Estimates for ideal, clean interfaces

cubic lithium telluride (111)/tetragonal silver tetrafluoroaurate (112) interface | ML-r²SCAN+rVV10 | work of separation (WoS) 0.82 J/m^2